Surrogate-model predictions

| Formula | Theory | Remark | Work of separation [J/m2] |
|---|---|---|---|
| hexagonal Be(0001) on top of ε-GaSe(0001) | ML-predicted r2SCAN+rVV10 | this method failed a lab check: work of separation | 0.3 |
| Bi(0001) on RhSi(001) (FeSi structure) | ML-predicted r2SCAN+rVV10 | this method has passed no lab check, and failed one on pairs that react | 1 |
| Pm-3n Mo3Ge(110) on Pm-3m BaZrO3(110) | ML-predicted r2SCAN+rVV10 | this method failed a lab check: work of separation | 1.9 |
| orthorhombic Ta5B6(010) on top of hexagonal Ru(0001) | ML-predicted r2SCAN+rVV10 | - | 6.7 |
| bcc Cr(111) on top of cubic Nb3Pt(111) | ML-predicted r2SCAN+rVV10 | - | 4.4 |
| Fm-3m Al(100) on C2/c Nb2O5(100) | ML-predicted r2SCAN+rVV10 | this method failed a lab check: work of separation | 1.2 |
| Pm-3m CoGa(110) on I-42m Cu2CdSnTe4(001) | ML-predicted r2SCAN+rVV10 | this method failed a lab check: work of separation | 1.3 |
| cubic YIr2(110) on top of monoclinic InTaO4(010) | ML-predicted r2SCAN+rVV10 | this method failed a lab check: work of separation | 2.1 |